Neural-network predictions for materials that may not exist:

[ML-HSE06 + SOC] AlAsP (P content 43.75%)/Zn₀.₅₆₂₅Cd₀.₄₃₇₅S₀.₉₃₇₅Te₀.₀₆₂₅ heterojunction, strained to GaAs (110) (remark: this method failed a lab check): valence-band edge of AlAs₀.₅₆₂₅P₀.₄₃₇₅ above that of Zn₀.₅₆₂₅Cd₀.₄₃₇₅S₀.₉₃₇₅Te₀.₀₆₂₅ = 0.64 eV
[ML-r²SCAN+rVV10] monolayer PdSe2 on Pt(111): work of separation without relaxation = 1.78 J/m²
[ML-HSE06] monoclinic Sc₃U₂Ag₃IrO₁₂(011) surface (No. 4), from the bulk band edges: VBM depth below vacuum = 5.46 eV
[ML-r²SCAN] rhombohedral Zn₆Ti₁₂Al (No. 148): Drude plasma frequency = 1.71 eV